These calculated values have been blurred a little, so none is exact

approximate HSE06 gives a vacant Ga site with the Ca_Ga substitutional defect as its nearest neighbour in wurtzite GaN (remark: Ca_Ga–v_Ga(-4) may not be converged; Ca_Ga–v_Ga can rearrange into a lower defect) a binding energy with the Fermi level at the conduction band's bottom of -0.78 eV.

approximate HSE06 predicts that S on O's site next to interstitial Li in monoclinic HfO2 [P21/c] (remark: some electrons of S_O–Li_i(-1) may be the host's own; some electrons of Li_i(-1) may be the host's own; a level of S_O–Li_i may be missing) has a complex binding energy with E_F at the conduction band's bottom of 0.42 eV.

approximate HSE06 predicts that the nearest-neighbour configuration of the Se_Si substitutional defect and N at an interstitial site in diamond cubic Si [Fd-3m] has a binding energy of the pair in charge state +1 of 1.63 eV.

approximate HSE06 gives the Al_Zr-La_Zr complex in monoclinic ZrO2 [P21/c] a Fermi-level-dependent binding energy at mid-gap of 0.35 eV.

approximate HSE06 predicts that a phosphorus atom occupying a silicon site beside arsenic in place of one silicon atom in SiGe, ordered as zinc blende (the real alloy is random) (remark: As_Si–P_Si(+1) can rearrange into a lower defect; As_Si–P_Si can rearrange into a lower defect; P_Si(+1) can rearrange into a lower defect) has a binding energy of the neutral pair of -0.12 eV.

approximate HSE06 gives one Y atom in place of a host Hf atom in the first coordination shell of Y substituting for Hf in Hf0.5Zr0.5O2 in hafnia's polar orthorhombic form, with Hf and Zr in alternate (001) planes (remark: the host may rearrange around Y_Hf–Y_Hf(+1); the host may rearrange around Y_Hf(+1)) a binding energy (positive if they attract) (Y_Hf(0) + Y_Hf(+1) → Y_Hf–Y_Hf(+1)) of 0.55 eV.

approximate HSE06 predicts that a complex of substitutional La on the Al sublattice and Zn in place of one Al atom in corundum (Al2O3) has a complex binding energy for total charge -1 of -0.11 eV.

approximate HSE06 gives a complex of an O_C substitution and a C vacancy in 4H-SiC a binding energy (positive if they attract) (O_C(0) + v_C(-1) → O_C–v_C(-1)) of 1.71 eV.

approximate HSE06 predicts that a Si atom occupying an In site next to interstitial O in bixbyite In2O3 has a charge-neutral pair binding energy of 1.15 eV.

approximate HSE06 gives a vacancy on the O sublattice in the first coordination shell of substitutional B on the Be site in wurtzite BeO (remark: B_Be–v_O can rearrange into a lower defect) a neutral complex dissociation energy of 1 eV.

approximate HSE06 predicts that a nearest-neighbor pair of a H atom at an interstitial site and a Si_Ge substitution in Ge-I has a E_B (neutral) of 0 eV.

approximate HSE06 predicts that Mg occupying one Zn site in the first coordination shell of a single O vacancy in crystalline InGaZnO4, with Ga and Zn ordered in rows has a binding energy (positive if they attract) (Mg_Zn(0) + v_O(+2) → Mg_Zn–v_O(+2)) of -0.1 eV.

approximate HSE06 gives C at a site normally held by N in the first coordination shell of S on the N sublattice in wurtzite AlN [P63mc] a complex binding energy for total charge +2 of -0.37 eV.

approximate HSE06 gives the first-neighbour pair formed by interstitial O and a vacancy left by a missing Si atom in β-Si3N4 [P63/m] (remark: v_Si–O_i(0) can rearrange into a lower defect; v_Si–O_i can rearrange into a lower defect; v_Si can rearrange into a lower defect) a binding energy of the neutral pair of 2.41 eV.

approximate HSE06 gives Sc on Ce's site next to a vacancy of O in fluorite CeO2 (remark: a lower state of Sc_Ce–v_O(0) may be missing; a lower state of v_O(+1) may be missing) a pair binding energy at total charge 0 of 0.48 eV.

approximate HSE06 gives the F-on-O substitution paired with the Al_Ti substitutional defect at nearest-neighbour distance in tetragonal SrTiO3 (remark: sensitive to the host's soft mode; the perfect host can distort, which the reference lacks) an equilibrium binding energy at mid-gap of 0.48 eV.

approximate HSE06 gives C at a P site paired with Zn at an In site in zinc-blende InP [F-43m] a pair binding energy at total charge -1 of 0.39 eV.

approximate HSE06 predicts that a single Y vacancy paired with substitutional N on the O site at nearest-neighbour distance in cubic Y2O3 has a binding energy for N_O(0) + v_Y(0) → N_O–v_Y(0) of 4.77 eV.

approximate HSE06 predicts that a Mg atom occupying a C site next to substitutional S on the C sublattice in diamond has a binding energy of the complex formed via Mg_C(-1) + S_C(+1) → Mg_C–S_C(0) of 5.91 eV.

approximate HSE06 gives substitutional Ti on the Ga site immediately neighbouring Ca at a site normally held by Ga in monoclinic Ga2O3 a binding energy of the 0 complex of 1 eV.

approximate HSE06 predicts that interstitial H immediately neighbouring an empty Zn lattice site in zinc-blende ZnSe [F-43m] has a binding energy for E_F pinned at the conduction band's bottom of 0.19 eV.

approximate HSE06 predicts that the 1NN complex of a single Si atom replacing As with a vacancy on the B sublattice in cubic BAs has a binding energy of the neutral pair of 1.22 eV.

approximate HSE06 predicts that a vacancy of O next to interstitial H in wurtzite ZnO has a fixed-charge binding energy for v_O(+2) + H_i(+1) → v_O–H_i(+3) of -0.83 eV.

approximate HSE06 gives the C_As-C_As pair in CuAu-I ordered InGaAs2 (an ordered alloy) a binding energy of the complex formed via C_As(-1) + C_As(-1) → C_As–C_As(-2) of 0.28 eV.

approximate HSE06 predicts that a nearest-neighbor pair of a vacant O site and F at an O site in quartz-type GeO2 has a binding energy in the neutral charge state of 0.7 eV.

approximate HSE06 predicts that Ga on Si's site next to P on Si's site in α-quartz SiO2 has a reaction energy gain for Ga_Si(0) + P_Si(+1) → Ga_Si–P_Si(+1) of 0.42 eV.

approximate HSE06 gives a complex of a Be atom occupying a Ga site and a missing As atom in zinc-blende GaAs (remark: the host may rearrange around Be_Ga–v_As(-2); v_As can rearrange into a lower defect) an association energy for Be_Ga(-1) + v_As(-1) → Be_Ga–v_As(-2) of 0.09 eV.

approximate HSE06 gives one H atom in an interstitial position and one H atom in an interstitial position side by side in Cu2O [Pn-3m] a binding energy (positive if they attract) (between neutral defects) of 1.26 eV.